Estimated by a model fitted to DFT

- α-Al2O3, In-La pair (InAl–LaAl): ML-predicted DFT-HSE06 (remark: shallow levels aren't counted) (+/0) charge transition level above the VBM 0.89 eV
- 4H-SiC (space group P6_3mc), Nb-Sc pair (NbC–ScSi): ML-DFT-HSE06 (remark: shallow levels aren't counted) (0/−) charge transition level above the VBM 2.98 eV
- beta-Ga2O3 (space group C2/m), S on O's site next to interstitial Cu: ML-predicted DFT-HSE06 (remark: shallow levels aren't counted) (4+/2+) charge transition level above the VBM 1 eV